Machine-learning estimates, not calculations

Within surrogate HSE06, Ga on As's site next to interstitial Co in cubic BAs (F-43m) (remark: shallow levels aren't counted) is found to have a transition level above valence band (0/-1) of 0.66 eV. Al on Ge's site next to Si on Ge's site in alpha-quartz GeO2 (P3121) was studied in ML-estimated HSE06, where its binding energy (positive if they attract) (between neutral defects) equals 0.17 eV. Within ML-estimated HSE06, the Na_Zn–C_S complex in zinc blende ZnS (F-43m) (remark: shallow levels aren't counted) is found to have a transition level above valence band (+1/-1) of 0.9 eV. The Cuᵢ–F_C complex in cubic diamond (C) was studied in ML-predicted HSE06, where its binding energy (positive if they attract) (F_C(+1) + Cu_i(+1) → F_C–Cu_i(+2)) equals 0.95 eV. Ti migration by the vacancy mechanism in CdTe (F-43m) (zinc-blende, on Cd's site, paired with a vacancy of Cd, charge -3) was studied in ML-predicted HSE06, where its migration barrier equals 1.44 eV. Interstitial B (Bᵢ) diffusion in ZnTe (charge state +3) was studied in ML-predicted r2SCAN, where its migration barrier equals 0.77 eV. Within ML-estimated HSE06, the V_N–F_N complex in GaN is found to have a binding energy (positive if they attract) (F_N(+2) + v_N(+1) → F_N–v_N(+3)) of -0.69 eV. Within estimated HSE06, the Zn_Sn–F_O complex in alpha-SnO is found to have a binding energy (positive if they attract) (F_O(+1) + Zn_Sn(0) → F_O–Zn_Sn(+1)) of 0.18 eV. Within ML-estimated HSE06, the Niᵢ–Sc_Zr complex in monoclinic ZrO₂ (remark: shallow levels aren't counted) is found to have a transition level above valence band (+2/+1) of 1.18 eV. Within ML-predicted HSE06, interstitial C next to interstitial N in Cu2O (Pn-3m) is found to have a binding energy (positive if they attract) (C_i(0) + N_i(0) → C_i–N_i(0)) of 2.21 eV. Within estimated HSE06, the S_P–C_In complex in InP (remark: shallow levels aren't counted) is found to have a transition level above valence band (+2/0) of 0.68 eV. Within estimated HSE06, the Zn_Sc–Mg_Sc complex in C-type Sc₂O₃ (remark: shallow levels aren't counted) is found to have a transition level above valence band (0/-1) of 1.21 eV. The Sb_Ti–N_O complex in rutile (TiO₂) was studied in ML-predicted HSE06, where its binding energy (positive if they attract) (between neutral defects) equals 2.05 eV. The Beᵢ–Re_Hf complex in ferroelectric orthorhombic HfO₂ was studied in estimated HSE06 (remark: shallow levels aren't counted), where its transition level below conduction band (0/-1) equals 1.6 eV. Within estimated HSE06, the Nb_Si–Hf_Si complex in low quartz (SiO₂) is found to have a binding energy (positive if they attract) (Fermi level at the valence band's top) of 0.13 eV. B on Al's site next to Cd on Al's site in wurtzite AlN (P63mc) was studied in ML-estimated HSE06, where its binding energy (positive if they attract) (Fermi level at the valence band's top) equals 0.25 eV. Within ML-estimated HSE06, I migration by the interstitial mechanism in GaAs (F-43m) (zinc-blende, charge +1) is found to have a migration barrier of 1.17 eV. Within ML-predicted r2SCAN, interstitial Sn (Snᵢ) diffusion in bulk 2H-WSe₂ (charge state 0) is found to have a migration barrier of 1.37 eV. Within ML-estimated HSE06, the Coᵢ–Fe_Al complex in AlAs is found to have a binding energy (positive if they attract) (Fe_Al(-1) + Co_i(+1) → Fe_Al–Co_i(0)) of 0.72 eV. Within ML-estimated HSE06, the Ti_In–N_O complex in cubic In₂O₃ is found to have a binding energy (positive if they attract) (N_O(+3) + Ti_In(+1) → N_O–Ti_In(+4)) of -0.53 eV. The Na_Ga–Ge_Ga complex in β-Ga₂O₃ was studied in ML-estimated HSE06, where its binding energy (positive if they attract) (Ge_Ga(+1) + Na_Ga(-1) → Ge_Ga–Na_Ga(0)) equals 0.64 eV. Within ML-r2SCAN, Pd migration by the vacancy mechanism in NiSi2 (Fm-3m) (fluorite-type, on Si's site, paired with a vacancy of Si) is found to have a migration barrier of 1.85 eV. Within estimated HSE06, the Zr_Ga–Hf_In complex in CuAu-I ordered In₀.₅Ga₀.₅As (ordered arrangement of the alloy atoms) is found to have a binding energy (positive if they attract) (Fermi level at the valence band's top) of -0.21 eV. The Re_Al–Cl_O complex in corundum (Al₂O₃) was studied in ML-predicted HSE06, where its binding energy (positive if they attract) (Cl_O(+1) + Re_Al(+4) → Cl_O–Re_Al(+5)) equals -1.59 eV. Within ML-HSE06, interstitial Co next to interstitial Fe in diamond cubic Si (Fd-3m) (remark: shallow levels aren't counted) is found to have a transition level above valence band (+1/0) of 1.02 eV. Mg on Ge's site next to Mn on Si's site in zinc-blende SiGe (F-43m) (an ordered alloy) was studied in ML-predicted HSE06, where its binding energy (positive if they attract) (Mg_Ge(-2) + Mn_Si(0) → Mg_Ge–Mn_Si(-2)) equals 0.43 eV. Within ML-HSE06, the Ti_W–C_S complex in 2H-WS₂ (P6₃/mmc) is found to have a binding energy (positive if they attract) (C_S(0) + Ti_W(-1) → C_S–Ti_W(-1)) of 0.2 eV. Sr on Si's site next to interstitial C in 4H-SiC (P63mc) was studied in estimated HSE06 (remark: shallow levels aren't counted), where its transition level above valence band (+1/0) equals 0.99 eV. The Fᵢ–B_Hf complex in ordered Hf₀.₅Zr₀.₅O₂ (Pc) (ordered arrangement of the alloy atoms) was studied in ML-estimated HSE06, where its binding energy (positive if they attract) (B_Hf(-3) + F_i(-1) → B_Hf–F_i(-4)) equals 0.27 eV. Within ML-r2SCAN, F migration by the vacancy mechanism in Al (Fm-3m) (fcc, on Al's site, paired with a vacancy of Al) is found to have a migration barrier of 0.92 eV. Within estimated HSE06, the S_O–Be_Zn complex in ZnO (remark: shallow levels aren't counted) is found to have a transition level above valence band (+2/+1) of 0.21 eV. C on Ge's site next to interstitial N in diamond-cubic Ge (Fd-3m) was studied in estimated HSE06 (remark: shallow levels aren't counted), where its transition level above valence band (+1/0) equals 0.23 eV.